Estimates, from a fitted model

# ML-estimated band gap [electron volts]; ML-estimated static relative permittivity; ML-estimated incompressibility [GPa]; ML-estimated highest zone-centre phonon frequency [cm-1]
PbH6C2Se (P41212), 2.60, 8.3, 12.6, 3000
Ba3Al3Ge4H7, 1.16, 14.3, 36.9, 1400
TmB66, 0.88, 11.0, 205, 1200
K2Hg3Si2S8, 2.87, 12.8, 25.4, 570
Ga0.95In0.05P, 2.25, 11.3, 85, 380
RbHf0.2W1.8O6, 3.38, 26.5, 81, 1000
Zn0.75Cd2.25P2, 0.85, 21.1, 65, 310
CrSc(BiO3)2, 1.90, 51, 122, 710